The numbers that follow are not calculations or measurements: all are machine-learned estimates of what the specified method would give. Some random noise has been added.

In the estimated r2SCAN description of one F atom in an interstitial position at the interface that Si(111) forms with Mo3Ge (A15) (remark: an idealized interface), the segregation energy (best interface site versus semiconductor bulk, negative values favour pile-up) is about -1.04 eV.
In this work, the solute segregation energy (energy with the dopant at its preferred interface site less that with it in the semiconductor) for a single Be atom replacing Si at the plane of contact between Ti3Sb and Si(001) (remark: an idealized interface) at the estimated r2SCAN level is -2.1 eV.
Estimated HSE06 puts the binding energy (cost of moving the two defects far apart, all species neutral) for the Hf_i defect and the Hf interstitial side by side in litharge-type SnO at 0.3 eV.
When monolayer WSe2 containing an extra Ta atom on the monolayer and Sc on the W sublattice as nearest neighbours (remark: all defects neutral) is treated with estimated HSE06, the binding energy is about 1.7 eV.
The value we adopt for the estimated HSE06 pair stabilization energy (energy saved by combining two neutral defects into a neutral complex) of a defect pair in GaAs (F-43m) with Hf occupying one Ga site next to a single Ga vacancy is 1.2 eV.
Estimated r2SCAN puts the segregation energy (final minus initial energy as the dopant leaves the semiconductor interior for the best interface site) for the YGe/Si(001) interface with interstitial Ag (remark: an idealized interface) at about -2.2 eV.
What does estimated HSE06 give for the binding energy (neutral pair relative to its separate neutral parts, positive if bound) of one Al atom in an interstitial position directly beside Se occupying one O site in hexagonal La2O3? -0.6 eV.
The table lists the estimated r2SCAN segregation energy per dopant atom for the H interstitial at the interface of Gd5Si3 on Si(111) (remark: an idealized interface) as -1.33 eV.
Based on estimated r2SCAN, the interface segregation energy for a single Hf interstitial at the amorphous Hf0.7Al0.3O1.59N0.18/SiGe(001) interface (remark: an idealized interface; a learned potential made the glass) is estimated at -5.0 eV.
In estimated HSE06, the binding energy (energy released when two neutral defects form a neutral pair) associated with Bi on the N sublattice adjacent to substitutional Al on the Ga site in GaN (P63mc) is about 0.4 eV.
As for an interstitial Pd atom adjacent to the As_Si substitutional defect in SiGe, ordered as zinc blende (the real alloy is random), the complex binding energy (sum of the two neutral formation energies minus that of the neutral pair) with estimated HSE06 comes out at 0.26 eV.
We report the estimated r2SCAN segregation energy (minimum dopant energy over interface sites minus its energy within the semiconductor) for Bi at a site normally held by Ge at the interface of PtSi on Ge(111) (remark: an idealized interface) as about -1.12 eV.
For reference, the estimated HSE06 complex binding energy (sum of the two neutral formation energies minus that of the neutral pair) for the Au-on-Si substitution adjacent to substitutional H on the Si site in SiGe is about 0.8 eV.
